Values estimated by a neural network for known or invented materials

Mg₂CdCl₆ in P3̄1m by ML-r²SCAN shifted to the HSE06 gap with spin–orbit coupling → zero-frequency electronic refractive index 1.76
CaLuCuTe₃ in P2₁/c by ML-r²SCAN+rVV10 → bandgap calculated with spin–orbit coupling (SOC) 0.58 eV